Read every value below as a machine-learned estimate of what the stated method would give, not as a calculation or measurement. Some random noise has been added.

Turning to Tl on Ge(111) with the phosphorus-on-Ge substitution at the interface (remark: an idealized interface), the ML-predicted r2SCAN meta-GGA dopant segregation energy (best interface site relative to the semiconductor interior, negative if the interface is preferred) amounts to -0.65 eV.
The predicted dopant segregation energy (positive if the dopant prefers the semiconductor interior to every interface site) for the boron interstitial at an interface site in the PtSi/Ge(111) stack (remark: an idealized interface), using ML-predicted r2SCAN meta-GGA, is about -2.8 eV.
Using ML-predicted r2SCAN meta-GGA, we find that the film-substrate work of separation (including relaxation, with the impurity remaining on the surface where it is more stable) for TiSi2(001) (C54 structure) coated with CoAl(110), with a sheet density of 1.1e15 nitrogen atoms per cm² at the boundary (remark: not checked against measurements) is 1.9 J m-2.
[ML-predicted r2SCAN meta-GGA] The segregation energy (dopant energy at the best interface site minus that inside the semiconductor) for an interface between TiB (relaxed from COD 9008946) and Si(001) containing zinc on the Si sublattice (remark: an idealized interface) is -1.7 eV.
We consider an extra nitrogen atom between lattice sites trapped by the C4V cluster in elemental silicon-I (remark: all defects neutral), for which the ML-predicted HSE06 hybrid DFT interstitial trapping energy is 1.9 eV.
The ML-predicted r2SCAN+rVV10 functional places the work of separation (relaxed separated slabs minus the joined interface, per unit area, with the impurity on its preferred side) for a film of Sb(0001) on Mo-terminated Mo3Si(001) (A15 structure) with boron at 1.17 monolayer coverage at the interface (remark: this method has passed no lab check, and failed one on pairs that react) at 1.68 J m-2.
Turning to one platinum atom in an interstitial position held at a dopant-vacancy complex of composition Te2V in diamond-cubic Ge (Fd-3m), the ML-predicted HSE06 hybrid DFT incremental binding energy (separate cluster and interstitial minus the combined complex, all neutral) amounts to 2.3 eV.
System: an interstitial chromium atom located at the Si(001)/amorphous Zr0.6Tm0.4O1.54N0.17 boundary (remark: an idealized interface; a learned potential made the glass); functional: ML-predicted r2SCAN meta-GGA; best-site segregation energy: about -4.5 eV.
Here the binding energy (positive if they attract) (between neutral defects) for a sodium–cobalt defect pair (Na_Si–Co_i) in 4H-SiC (P63mc) is given by ML-predicted HSE06 hybrid DFT as about 3.68 eV.
